Neural-network predictions for real and hypothetical materials (not simulated directly)

Compound  Space group  Theory  Highest plasma frequency [eV]
CaCo4Ga8  I4/mmm  ML-r²SCAN  3.64
Y2SbAs  R3m, rhombohedral  ML-r²SCAN  1.88
Sc2LiCo5B2  P4/mmm, tetragonal  ML-r²SCAN  3.41
LaSc2Fe  Pbcm, orthorhombic  ML-r²SCAN  2.12
LaPt3Zn2  P6/mmm, hexagonal  ML-r²SCAN  6.86
Ni5Zn2Ge  I4/mmm, tetragonal  ML-r²SCAN  5.39
Ba2CuAuIn2  P-6m2, hexagonal  ML-r2SCAN+rVV10  4.38
Fe3Ni2Cr3  Pmmm  ML-r²SCAN  3.63
Fe7Co  P2/m  ML-r²SCAN  6.20
TiRuGe  P-3m1  ML-r²SCAN  2.33
Zr3CrCu2Al3  P-62m, hexagonal  ML-r²SCAN  3.03
Tb5Zr  C2/m, monoclinic  ML-r²SCAN  2.91
SrLa5Ag6  Cmmm, orthorhombic  ML-r²SCAN  4.20
La3Rh3In8  C2/m  ML-r²SCAN  3.61
Zr2Co2Sn7Pd  Pm, monoclinic  ML-r²SCAN  3.64
Ca2ScMn4Sb3  P-4m2, tetragonal  ML-r²SCAN  1.83
YTi2Nb9  R-3m  ML-r²SCAN  3.56
Ta2Mn3Si4  Cmce, orthorhombic  ML-r²SCAN  2.67
Mn2Co7CuSnAu5  P-1, triclinic  ML-r²SCAN  5.13
Ti8Cu8Si7Pd16Pt  P1, triclinic  ML-r²SCAN  2.33
Sr8Au3Ag2  Cmmm, orthorhombic  ML-r²SCAN  2.83
Hf4Mo4N3  P4/mmm, tetragonal  ML-r²SCAN  4.78
YNi5Ir3  P63/mcm, hexagonal  ML-r²SCAN  3.74
Mn5PdPt4  Pmmm, orthorhombic  ML-r²SCAN  2.78